Within ML-r2SCAN, Ti6AuSe2 (space group P-62m) is found to have a modulus of elasticity in shear of 64 GPa.
The (001) surface of KLiGd2Si4O12 (space group C2/m) was studied in ML-r²SCAN+U, where its ionization potential equals 5.62 eV.
Tl$_2$BiPuS$_4$ (space group P2/m) was studied in ML-r²SCAN+rVV10 (remark: without LO-TO splitting), where its highest optical phonon frequency at Γ equals 254 cm⁻¹.
Within ML-r²SCAN with HSE06 band edges, V$_{O}$ in Cu$_2$TiO$_3$ (space group P$\bar{1}$) (Δμ at the growth limit of lowest defect ΔH$_f$) (remark: further charges may be stable) is found to have a defect formation energy with E$_F$ halfway between the VBM and CBM of 2.75 eV.
Within ML-r²SCAN with HSE06 band edges, N on O's site in Ca4Al2Si2O11 (space group C2) (in the growth that favours it most) (remark: further charges may be stable) is found to have a defect formation energy with E$_F$ halfway between the VBM and CBM of 0.82 eV.
The (0001) surface of KW19Ga30 (space group P-62m) was studied in ML-r2SCAN, where its surface energy γ equals 0.34 J m-2.
Within ML-r2SCAN, CaTaTi5InC3 (space group P-6m2) is found to have an unscreened plasma frequency of 3.15 eV.
a Rb$_2$Na$_4$Be$_2$O$_5$(1 0 1) slab (space group P4$_2$/mnm) was studied in ML-r2SCAN, where its surface energy γ equals 0.56 J m-2.
Within ML-r²SCAN+rVV10 with HSE06 band edges, Cl on Se's site in Sc2TeSe2 (space group Immm) (remark: further charges may be stable) is found to have a (+/0) level relative to the valence band maximum of 1.33 eV.
Within ML-r2SCAN, Sc$_3$SnCO (space group P$\bar{3}$m1) is found to have a predicted band gap of 0.00 eV.
Within ML-r²SCAN+rVV10, amorphous Al51N34H15 at 2.402 g/cm³ (remark: a learned potential made the glass) is found to have a formation energy relative to the pure elements of -1.23 eV/atom.
AlSb (111)A grown on ZnGeO$_3$ (0001) was studied in ML-r²SCAN+rVV10 with HSE06 band edges, where its valence band step from ZnGeO$_3$ to AlSb equals 3.97 eV.
AuNbF$_{10}$ (space group P$\bar{1}$) was studied in ML-HSE06, where its predicted band gap equals 3.92 eV.
amorphous La$_{0.62}$P$_{0.2}$Si$_{0.18}$ was studied in ML-r2SCAN (remark: a learned potential made the glass), where its formation energy relative to the pure elements equals -0.81 eV/atom.
Within ML-HSE06, KUNpO$_6$ (space group Imma) is found to have a predicted band gap of 2.86 eV.
Within ML-r²SCAN+rVV10, the (100) surface of MgAl2O4 (space group Fd-3m) is found to have an ionization potential of 6.30 eV.